Estimates from a network trained on simulations

When monoclinic Np2TlGaTe2Se2 (space group C2, no. 5) (T = 300 K) is calculated with ML-r²SCAN+rVV10, the κ_lat is 0.7 W/(m·K). We ran ML-r²SCAN+U on orthorhombic BiMo2F11 (space group Ibam, no. 72) (T = 300 K) and found that its κ_lat is 1.1 W/(m·K). When orthorhombic gadolinium(III) sulfide (space group Pnma, no. 62) (T = 300 K) is calculated with ML-DFT (r2SCAN), the κ_lat is 2.7 W/(m·K). We ran ML-r²SCAN+rVV10 on Ba2CaIn2P4 (space group C2/m) (at 300 K) and found that its κ_lat is 2.3 W/(m·K). When tetragonal NaZn2InS4 (space group I-42m, no. 121) (T = 300 K) is calculated with ML-DFT (r2SCAN), the κ_lat is 5 W/(m·K). We ran ML-r²SCAN+rVV10 on orthorhombic HgCaSe2 (space group Pnma, no. 62) (T = 300 K) and found that its κ_lat is 0.7 W/(m·K). When rhombohedral SrVO2 (space group R-3m, no. 166) (T = 300 K) is calculated with ML-r²SCAN+U, the κ_lat is 17 W/(m·K). We ran ML-DFT (r2SCAN) on orthorhombic ZnSc4O7 (space group Iba2, no. 45) (T = 300 K) and found that its κ_lat is 7 W/(m·K). When rhombohedral AsCrF6 (space group R-3, no. 148) (T = 300 K) is calculated with ML-r²SCAN+U, the κ_lat is 4 W/(m·K). We ran ML-r²SCAN+rVV10 on triclinic Rb2AgPS4 (space group P-1, no. 2) (T = 300 K) and found that its κ_lat is 0.5 W/(m·K). When monoclinic Fe(CN2)F (space group Pc, no. 7) (T = 300 K) is calculated with ML-DFT (r2SCAN), the κ_lat is 4 W/(m·K). We ran ML-r²SCAN+rVV10 on ThNBr (space group R-3m) (at 300 K) and found that its κ_lat is 11 W/(m·K).